The following values are all machine-learning estimates of the named functional's results, rather than calculations or measurements. Some random noise has been added.

In the case of an interstitial vanadium atom at the boundary between Ge(001) and a film of Bi (remark: an idealized interface), the segregation energy (dopant energy at the best interface site minus that inside the semiconductor) from estimated r2SCAN is about -1.4 eV.
The table lists the estimated r2SCAN segregation energy (minimum dopant energy over interface sites minus its energy within the semiconductor) for interstitial Ti placed at the Sc-on-Si(001) interface (remark: an idealized interface) as -1.7 eV.
Applied to a single Se atom replacing Si at the Pb/Si(111) interface (remark: an idealized interface), estimated r2SCAN gives the interface segregation energy (lowest-energy interface site minus semiconductor bulk site) as -2.1 eV.
Evaluating the segregation energy per atom (most stable interface position minus a position inside the semiconductor) for a single C atom replacing Si at the interface between Na and SiGe(110) (remark: an idealized interface) with estimated r2SCAN gives about -0.3 eV.
The predicted bulk-to-interface segregation energy for an extra Pt atom between lattice sites at the YGa2 (relaxed from COD 1523117)/Si(111) interface (remark: an idealized interface), using estimated r2SCAN, is about -2.2 eV.
The estimated r2SCAN value of the segregation energy (negative when the best interface site is more stable than a site inside the semiconductor) for C at a site normally held by Si where Hf5Ga3 meets Si(001) (remark: an idealized interface) is -1.5 eV.
Next is the Mg_Ge substitutional defect at the plane of contact between LaSi (FeB type) and Ge(110) (remark: an idealized interface), where estimated r2SCAN puts the segregation energy (energy change on moving the dopant from inside the semiconductor to its most stable interface site) at -1.0 eV.
With the estimated r2SCAN functional, the segregation energy per atom (most stable interface position minus a position inside the semiconductor) for an extra Al atom between lattice sites at the buried interface of ZrGe2-covered Ge(001) (remark: an idealized interface) works out to -2.79 eV.
At the estimated r2SCAN level, the segregation energy per atom (most stable interface position minus a position inside the semiconductor) for a single P atom replacing Si sitting between the LaIr5 (relaxed from COD 1523280) film and the Si(111) surface (remark: an idealized interface) is about -0.81 eV.
According to estimated r2SCAN, the minimum segregation energy (interface minus semiconductor interior, at the most favourable site) for Hf on Si(001) with Co at an interstitial site at the interface (remark: an idealized interface) equals -3.16 eV.
